All results below come from a machine-learned surrogate that estimates what the named method would give; none is a calculation or measurement. Some random noise has been added.

For a single Pd interstitial and one Pt atom in an interstitial position in adjacent positions in the SiGe (F-43m) lattice, the surrogate HSE06 association energy (energy released on pairing, with all species neutral) is 0.8 eV.
For the relaxed film-substrate work of separation of RuAl(110) in contact with YF3(111) (β-YF3 structure) across an interface containing a sheet density of 6.7e14 B atoms per cm² (remark: not checked against measurements), surrogate r2SCAN yields about 0.7 J/m2.
Surrogate HSE06 puts the complex binding energy (sum of the two neutral formation energies minus that of the neutral pair) for substitutional Al on the Zr site directly beside N at an interstitial site in monoclinic ZrO2 at 1.7 eV.
We report the surrogate r2SCAN+rVV10 relaxed separation work (lower of the values for leaving the impurity on the film or on the substrate) for an interface holding 8.4 atoms of N per square nanometre between Al3Sc(111) and VSi-ended V3Si(001) (A15 structure) (remark: this method has passed no lab check, and failed one on pairs that react) as about 2.5 J/m².
This section concerns a single Li interstitial at the junction of RhGe and Si(001) (remark: an idealized interface), whose interface segregation energy in surrogate r2SCAN is about -0.9 eV.
Result for substitutional Ga on the Ge site at the interface between Li and Ge(110) (remark: an idealized interface), surrogate r2SCAN level, energy of segregation (dopant at the optimal interface site minus dopant in the semiconductor): -0.75 eV.
Within the surrogate r2SCAN approximation, the relaxed separation work (lower of the values for leaving the impurity on the film or on the substrate) for a film of Cu(001) on TiSi-ended Mn5Si3-type Ti5Si3(10-11) with an amount of Cl equivalent to 0.58 ML at the interface (remark: not checked against measurements) takes the value 0.24 J/m².
The surrogate HSE06 data give the total complex binding energy (summed formation energies of the neutral constituents minus that of the neutral cluster) for a vacancy decorated with three C and one Ga on adjacent substitutional sites in germanium as 0.9 eV.
Surrogate r2SCAN puts the solute segregation energy (energy with the dopant at its preferred interface site less that with it in the semiconductor) for P on a host lattice site sitting between the Yb film and the Si(111) surface (remark: an idealized interface) at -0.9 eV.
Using surrogate r2SCAN+rVV10, we find that the work of adhesion (energy per area to part the interface into relaxed surfaces, leaving the impurity where the energy is lower) for Ir(111) on Si3N4(0001) (α-silicon nitride structure) with H at 7.7 atoms per nm² where the two meet (remark: this method failed its lab check) is 1.07 J/m2.
We consider ζ-Fe2N-type Mo2C(111) covered first with O at 0.71 monolayer coverage and then with RuAl(110) (remark: not checked against measurements), for which the surrogate r2SCAN relaxed work of adhesion is 1.31 J/m2.
The overall cluster binding energy (all species neutral, positive when more stable than the fully separated parts) that surrogate HSE06 assigns to a vacancy decorated with one Be and three Sn on adjacent substitutional sites in Si (Fd-3m) is 4.1 eV.
Entry for substitutional Sn on the Si site sitting between the Ni2B film and the Si(001) surface (remark: an idealized interface): surrogate r2SCAN bulk-to-interface transfer energy (dopant energy at the best interface site minus that in the semiconductor) = 0.1 eV.
If you need the work of separation (relaxed separated slabs minus the joined interface, per unit area, with the impurity on its preferred side) for W(110) bonded to X1 oxyorthosilicate-type La2SiO5(-101) with O at a coverage of 1/4 ML in between (remark: not checked against measurements), surrogate r2SCAN gives 0.9 J/m².
Result for an overlayer of Au(111) on SrO-ended SrTiO3(001) (cubic perovskite structure) with C at a coverage of 0.42 ML at the buried interface (remark: this method failed a lab check: a work of adhesion's change between two substrates), surrogate r2SCAN+rVV10 level, relaxed work of separation (cost per unit area of detaching the film, with the impurity on the more favourable face): 0.72 J/m2.
